crystal  symmetry  theory  interband imaginary permittivity ε″ at 2 eV
SmYCuSnGe  I-4m2  ML-DFT-r2SCAN  16
Sc₈As₃Se₄  C2/m  ML-DFT-r2SCAN  5.7
Ba2AuGa3Ge4  P-4m2  ML-DFT-r2SCAN  22
Y₂Rh₂Zn  Immm  ML-DFT-r2SCAN  14
LuGe₄BIrPt  P4/nmm  ML-DFT-r2SCAN  19
UCo₅CuNi₆Pt₅  Pnma  ML-DFT-r2SCAN  28
Ti6Ni7  R-3m  ML-DFT-r2SCAN  24
LaCoGa  Pnnm  ML-DFT-r2SCAN  20
Ni₂Ag₃GaSb₄  P-4m2  ML-r2SCAN+rVV10  20
ZrSc₃Ta₈B₁₂  P-3m1  ML-DFT-r2SCAN  19
Sc₂₁Ga₃Si₁₆F₈  Cm  ML-DFT-r2SCAN  16
Zr₆BP₂  P-62m  ML-DFT-r2SCAN  27
Ti₂AuCo₃  R-3m  ML-DFT-r2SCAN  25
Ca₃Fe₄Ge₂Pd₁₂  P4/mcc  ML-DFT-r2SCAN  20
K₃Zn₂F₉  P-3m1  ML-DFT-r2SCAN  0.65
LaScGaPdRh2  P-3m1  ML-DFT-r2SCAN  20